Values estimated by a neural network for materials that may not exist (not calculations).

ScHf3Fe4 in R-3m, #166 by ML-r2SCAN (remark: without LO-TO splitting) => ω_max(Γ) 280 1/cm
Mg2Ga2O5 in I-43m by ML-r2SCAN (remark: without LO-TO splitting) => ω_max(Γ) 742 1/cm
YbBi2O4Br in P4/mmm by ML-r2SCAN (remark: without LO-TO splitting) => ω_max(Γ) 541 1/cm
Pb3Se4 in C2 by ML-r²SCAN+rVV10 (remark: without LO-TO splitting) => ω_max(Γ) 182 1/cm